Estimates from a network trained on simulations for real and hypothetical materials

| compound | symmetry | system | functional | remark | result |
|---|---|---|---|---|---|
| YSb | Pm-3m, no. 221 | - | ML-r2SCAN, quasi-harmonic to first order | - | r2SCAN-calculated average linear thermal expansivity at room temperature 19.8 ×10⁻⁶ K⁻¹ |
| NiB32As32 | P-43m, no. 215 | - | ML-HSE06 with spin-orbit coupling where it matters, averaged at 300 K, over all directions | - | direction-averaged hole mass from HSE06 0.45 mₑ |
| Fm-3m Cu(111) on Pnma SrSnO3(001) | - | - | ML-r2SCAN+rVV10 with HSE06 band edges | this method failed a lab check | ΦBn 0.31 eV |
| TaNi4Al5 | P4/mmm, no. 123 | (102) facet | ML-PBEsol | - | electron work function 4.69 eV |
| NaGeS2 | P-1 | - | ML-r2SCAN | - | K0 21.7 GPa |
| La2Mn3Fe7Sn3C4 | P63/mcm | - | ML-r2SCAN | - | G 64 GPa |
| TmAuSnSeS2 | Cmcm | - | ML-HSE06 | 4f levels left out | predicted band gap 1.09 eV |
| Al6Zn2Ni3Mo4Pt9 | P4/mmm, no. 123 | - | ML-r2SCAN | - | G 95 GPa |
| Y in Ru at 450 K | - | - | ML-r2SCAN | - | free energy of grain boundary segregation -1.15 eV |
| Ba6Hf3ZrS14 | R-3c | - | ML-r2SCAN+rVV10 | - | K0 60 GPa |
| LuBi16Sc15O48 | R3, no. 146 | - | ML-r2SCAN | - | formation energy per atom -2.54 eV atom⁻¹ |
| Cs20ReSb3O16F8 | Amm2 | - | ML-r2SCAN | - | predicted band gap 1.18 eV |
| Ag3GaSnO5 | P21/c | - | ML-r2SCAN | - | r2SCAN electronic dielectric constant 5.76 |
| SnMoO5 | I-4m2, no. 119 | (100) facet, from the bulk band edges | ML-r2SCAN | - | ionization potential (IP) 8.19 eV |
| film of Ag(111) on V2C(110) | - | - | ML-r2SCAN+rVV10 | this method failed a lab check | interfacial work of separation 2.54 J/m^2 |
| TaN(10-10) (P-6m2)/ScVO4(110) contact | - | - | ML-r2SCAN+rVV10 with HSE06 band edges | this method failed a lab check | ΦBn 0.86 eV |